Values estimated by a neural network for known or invented materials.

Task: estimate the ML-DFT-r2SCAN result for orthorhombic LaCuSn3 (Cmmm).
Answer: interband contribution to ε_2 at 0.75 eV 49.1

Q: What does ML-DFT-r2SCAN give for hexagonal YNi6Ge3Al (P-6m2)?
A: The interband contribution to ε_2 at 0.75 eV is 46.1.